Rough figures, taken from calculations and perturbed at random.

The energy barrier for migration along [0 1 0] obtained with approximate r²SCAN for Al migration by the interstitial mechanism in YF3 (Pnma, orthorhombic, charge +1) is about 0.9 eV.
Approximate r²SCAN predicts the migration barrier in the (0 1 0) plane for S migration by the interstitial mechanism in HfZrO4 (Pc, ordered ferroelectric, charge -2) (remark: In r2SCAN a form with the displaced host atom further from the guest, or the host further rearranged, lies up to 0.2 eV below the lowest compact form) to be about 1.1 eV.
For the energy barrier for migration along [0 0 1] for Ag(i) diffusion in zircon-type ZrSiO4 (#141, charge state +1), the approximate r²SCAN value is 0.28 eV.
With the approximate HSE functional, the migration barrier in the (0 0 1) plane for Cu(i) diffusion in rhombohedral lithium tantalate (#161, charge state +2, unpaired electrons: 1) works out to about 1.33 eV.
For reference, the approximate HSE barrier to long-range migration in three dimensions for B(i) diffusion in fluorite-type calcium fluoride (#225, charge state +3) (remark: 1 of the search's elastic bands or relaxations gave no result, which could hide a lower path) is about 1.02 eV.
Entry for N(i) diffusion in rutile tin dioxide (#136, charge state +1, unpaired electrons: 2) (remark: If the spin changes on the way, to 0 unpaired electrons, the barrier in r2SCAN could be as low as 1.06 eV; If the spin changes on the way, to 0 unpaired electrons, the barrier in HSE06 could be as low as 1.03 eV): approximate r²SCAN energy barrier for migration along [1 -1 0] = 1.49 eV.
